Task: estimate the ML-r²SCAN+rVV10 result for V$_{Se}^{0}$ in Sb$_{2}$Te$_{2}$Se [R$\bar{3}$m, No. 166] (in the selenium-rich limit).
Answer: E$_{form}$ 2.04 eV

Q: What does an ML model of a dielectric-dependent hybrid with spin–orbit coupling give for the interface of La$_{0.5}$Bi$_{0.5}$Al$_{0.75}$Sc$_{0.25}$O$_{3}$ with LaSc$_{x}$Lu$_{1-x}$O$_{3}$ (x = 0.75), strained to KTaO$_{3}$ (001) (remark: this method failed a lab check)?
A: The band offset VBM(La$_{0.5}$Bi$_{0.5}$Al$_{0.75}$Sc$_{0.25}$O$_{3}$) − VBM(LaSc$_{0.75}$Lu$_{0.25}$O$_{3}$) is -0.05 eV.

Q: What does ML-DFT-r2SCAN give for amorphous 57.5In$_{2}$O$_{3}$·22ZnO·20.5SnO$_{2}$ (remark: a learned potential made the glass)?
A: The static relative permittivity is 15.8.

Q: What does ML-DFT-r2SCAN give for NaLi$_{2}$Au$_{3}$Se$_{6}$ [I$\bar{4}$m2, No. 119]?
A: The bulk elastic modulus is 28.7 GPa.